Machine-learning estimates, not calculations

## Pm-3m BaMoO3(100) on Pm-3m NbIr3(110)
surrogate r2SCAN+rVV10 results
work of separation per unit area: 3.08 J/m2

## CuAu (101)/SrF2 (110) (fluorite type)
surrogate r2SCAN+rVV10 results
remark: this method failed a lab check: a work of adhesion's change between two substrates
interface separation energy: 0.46 J/m2